crystal & space group & system & functional & remark & result \\
\hline
ScZnIn$_{2}$ & P4/mmm, tetragonal & (101)-oriented surface & ML-r2SCAN & - & surface energy γ 1.1 J/m² \\
Al$_{2}$In$_{4}$Fe$_{3}$Te$_{12}$ & I$\bar{4}$2m, tetragonal & - & ML-HSE06 & - & predicted electronic band gap 1.6 eV \\
Fr$_{2}$NaCoCl$_{6}$ & Immm, orthorhombic & migration of the sodium vacancy, ion charge: 1, path: the easiest & ML-r2SCAN+U+rVV10 on a learned potential's paths & - & diffusion barrier 1.1 eV \\
monolayer α-In2Se3 (octahedral In down) on Re(0001) & - & - & ML-r2SCAN+rVV10 with HSE06 band edges & this method failed a lab check & n-type Schottky barrier -0.2 eV \\